Surrogate-model predictions

α-quartz SiO2, Ag on Si's site next to Ag on Si's site | surrogate HSE06 (remark: shallow levels aren't counted) | charge transition level (-1/-2) below the conduction band minimum: 5.21 eV
4H-carborundum, complex formed by a C-on-Si antisite and interstitial vanadium | ML-HSE06 (remark: shallow levels aren't counted) | (2+/+) defect level below the bottom of the conduction band: 1.68 eV
wurtzite GaN, strontium on the gallium site beside scandium at a gallium site | ML-predicted HSE06 (remark: shallow levels aren't counted) | CBM-referenced depth of ε(+1/0): 2.91 eV
fluorite CaF2, interstitial F in the first coordination shell of a single Ga atom replacing F | ML-HSE06 (remark: shallow levels aren't counted) | +3/+1 transition level relative to the CBM (downward): 5.68 eV
bixbyite In2O3, complex of zinc at an indium site and a vacancy on the indium site | surrogate HSE06 (remark: shallow levels aren't counted) | transition level below conduction band (+1/0): 1.57 eV
monoclinic HfO2, Fe on Hf's site next to Sn on Hf's site | ML-estimated HSE06 (remark: shallow levels aren't counted) | E_C − ε(0/-1): 4.55 eV
monoclinic ZrO2, Ba on Zr's site next to interstitial C | ML-HSE06 (remark: shallow levels aren't counted) | E_C − ε(+2/-1): 1.99 eV
β-Ga2O3, substitutional Sn on the Ga sublattice next to interstitial Cu | ML-estimated HSE06 (remark: shallow levels aren't counted) | charge transition level (+2/0) below the conduction band minimum: 0.6 eV